Task: estimate the ML-r2SCAN+U+rVV10 shifted to the HSE06 gap result for TlMoBr6 (P-1, triclinic).
Answer: efficiency of an ideal solar cell 0.5 μm thick by direct absorption 26.7 %

Task: estimate the ML-r2SCAN+U shifted to the HSE06 gap result for CoAuF6 (P-1, triclinic).
Answer: efficiency of an ideal solar cell 0.5 μm thick by direct absorption 1.3 %